Estimated by a model fitted to DFT

At the estimated r²SCAN+rVV10 level, orthorhombic Ti9Se2(010) deposited on tetragonal TiAl3(001) shows a work of separation of 2.7 J/m².
According to estimated r²SCAN+rVV10, hcp Os(0001) deposited on orthorhombic Li2PdO2(001) (remark: this method failed a lab check: work of separation) has a work of separation of 1 J/m².
At the estimated r²SCAN+rVV10 level, cubic HoTl(111) deposited on fcc Au(111) shows a work of separation of 2.5 J/m².
According to estimated r²SCAN+rVV10, cubic PrB6(111) deposited on cubic MgAl2O4(111) (remark: this method failed a lab check: work of separation) has a work of separation of 2.1 J/m².
At the estimated r²SCAN+rVV10 level, Pm-3n Mo3Ge(111) on Fm-3m Th(100) shows a work of separation of 3.5 J/m².
According to estimated r²SCAN+rVV10, AgMg(110) on TiSi-ended Ti5Si3(0001) (Mn5Si3 structure) (remark: this method has passed no lab check, and failed one on pairs that react) has a work of separation of 2.1 J/m².
According to estimated r²SCAN+rVV10, hexagonal Zr5Si3(0001) deposited on orthorhombic RuB2(100) has a work of separation of 3.8 J/m².
According to estimated r²SCAN+rVV10, orthorhombic ZnGeN2(100) deposited on SiC(111)A [F-43m] has a work of separation of 3.5 J/m².
According to estimated r²SCAN+rVV10, F-43m NdPdBi(110) on Fm-3m PbTe(110) has a work of separation of 1.4 J/m².
At the estimated r²SCAN+rVV10 level, orthorhombic Cu3Ge(001) deposited on α-Pa(110) shows a work of separation of 3.1 J/m².
According to estimated r²SCAN+rVV10, α-V2C(010) deposited on CaCu5-type ThIr5(11-21) has a work of separation of 5.6 J/m².
At the estimated r²SCAN+rVV10 level, hexagonal WN(0001) deposited on trigonal GeO2(10-11) (remark: this method failed a lab check: work of separation) shows a work of separation of 2.7 J/m².